Approximate values from a learned model for real and hypothetical materials:

Q: What does ML-DD-RSH-CAM give for aluminum-site silicon (Si<sub>Al</sub>) in Ca<sub>2</sub>Al<sub>6</sub>Ag<sub>3</sub>As<sub>3</sub>S<sub>8</sub> (P-1) (remark: further charges may be stable)?
A: The (1+/0) donor level above the valence band is 2.43 eV.

Q: What does ML-HSE06 give for magnesium-site vanadium in MgZn<sub>3</sub>S<sub>4</sub> (I-42m) (remark: further charges may be stable)?
A: The (1+/0) donor level above the valence band is 1.97 eV.

Q: What does ML-r²SCAN+rVV10 with HSE06 band edges give for interstitial H in P (Cmce) (remark: further charges may be stable)?
A: The (1+/0) donor level above the valence band is 0.19 eV.

Q: What does ML-r²SCAN with HSE06 band edges give for a cadmium-on-sulfur antisite (Cd<sub>S</sub>) in Sr<sub>2</sub>CdS<sub>3</sub> (Pnma) (remark: further charges may be stable)?
A: The (1+/0) donor level above the valence band is 2.04 eV.